# Surrogate-model predictions for possibly hypothetical materials (not calculations)

ML-r2SCAN meta-GGA run on Sc5CO4 in I4/mmm finished: interband ε2 (1 eV) = 6.6
ML-r2SCAN with HSE06 band edges run on CoAl on CdS(0001) (remark: this method failed a lab check) finished: hole barrier = 2.27 eV